Rough figures, taken from calculations and perturbed at random

crystal; space group; case; method; remark; result
β-Ga2O3; C2/m; Fe occupying one Ga site paired with the Be_Ga substitutional defect at nearest-neighbour distance; approximate HSE06; -; binding energy (Fermi level at the host's own trapped hole's level) 0.33 eV
m-HfO2; -; 1NN complex of C at a site normally held by O with Y at a site normally held by Hf; approximate HSE06; -; pair binding energy (C_O(+1) + Y_Hf(-1) → C_O–Y_Hf(0)) 0.3 eV
crystalline InGaZnO4, with Ga and Zn ordered in rows; -; F_O-Mg_Zn pair; approximate HSE06; -; binding energy of the neutral pair 0.4 eV
4H-SiC; -; P at a Si site beside Al at a Si site; approximate HSE06; -; binding energy evaluated at the valence band's top 0.17 eV
2H-AlN; -; N interstitial paired with substitutional B on the Al site at nearest-neighbour distance; approximate HSE06; -; charge-conserving binding energy for B_Al(0) + N_i(+1) → B_Al–N_i(+1) 1.17 eV
Hf0.5Zr0.5O2 in hafnia's polar orthorhombic form, with Hf and Zr in alternate (001) planes; -; N in place of one O atom paired with Ta replacing a Hf atom; approximate HSE06; -; neutral binding energy 3.63 eV
zinc-blende SiGe; -; P at a site normally held by Si with P occupying one Si site as its nearest neighbour, an ordered alloy; approximate HSE06; "P_Si–P_Si can rearrange into a lower defect; P_Si(+1) can rearrange into a lower defect"; binding energy (positive if they attract) (between neutral defects) -0.32 eV
beta-Si3N4; -; O-on-N substitution and substitutional Mg on the Si site on neighbouring sites; approximate HSE06; "the host may rearrange around Mg_Si–O_N(-3); the host may rearrange around O_N(-3); some electrons of O_N(-3) may be the host's own"; equilibrium binding energy at the conduction band's bottom -1.73 eV